Machine-learning estimates, not calculations

[ML-estimated HSE06] InGaZnO4 (P2/m), Ga substituting for Zn paired with substitutional Sb on the Zn sublattice, an ordered alloy: binding energy (positive if they attract) (between neutral defects) = -0.27 eV
[ML-estimated HSE06] 4H-SiC, extra, interstitial manganese atom beside substitutional carbon on the silicon sublattice (remark: shallow levels aren't counted): transition level above valence band (+1/0) = 2.37 eV
[surrogate HSE06] α-quartz SiO2, Ca-on-Si substitution with a single Zr atom replacing Si as its nearest neighbour: binding energy (positive if they attract) (Ca_Si(+2) + Zr_Si(0) → Ca_Si–Zr_Si(+2)) = 0.64 eV
[ML-predicted HSE06] wurtzite GaN (P63mc), Al on Ga's site next to interstitial C: neutral complex dissociation energy = 0.22 eV
[ML-estimated HSE06] rhombohedral LaAlO3 (R-3c), Ge-on-La substitution and a vacancy left by a missing O atom side by side: binding energy (positive if they attract) (Fermi level at mid-gap) = 0.46 eV
[estimated HSE06] La2O3 (P-3m1), Nb_La with a neighbouring V_La, q = -1, hexagonal: migration barrier = 1.99 eV
[surrogate HSE06] tetragonal SrTiO3, complex of C at an O site and a H interstitial: binding energy (positive if they attract) (Fermi level at the host's own trapped hole's level) = 0.12 eV
[ML-HSE06] wurtzite BeO, Li_Be-F_i complex: energy released by the reaction Li_Be(-1) + F_i(-1) → Li_Be–F_i(-2) = -0.19 eV
[ML-predicted HSE06] monoclinic HfO2, complex of a niobium atom occupying a hafnium site and tungsten substituting for hafnium: equilibrium binding energy at the host's own trapped hole's level = -0.23 eV
[ML-predicted HSE06] zinc-blende GaAs (F-43m), Se at a site normally held by As and a vacancy on the Ga sublattice side by side (remark: shallow levels aren't counted): transition level above valence band (0/-1) = 0.23 eV
[ML-HSE06] Si2N2O (Cmc21), Hf_Si substitution beside B substituting for Si: binding energy with pair and constituents neutral = 0.53 eV
[estimated HSE06] wurtzite ZnO (P63mc), Be-on-Zn substitution adjacent to one N atom in an interstitial position: binding energy (positive if they attract) (between neutral defects) = 0.71 eV